Machine-learning estimates for known or invented materials (not simulated directly).

Formula; Functional; Remark; Effective work function of the metal on the dielectric [eV]
Pd3Sb on amorphous HfO2; ML-r2SCAN; "a learned potential made the glass; this method failed a lab check"; 4.64
largely disordered PbNi on amorphous HfO2 with 7 O/nm² between them; ML-r2SCAN; "a learned potential made the glass; this method failed a lab check"; 4.99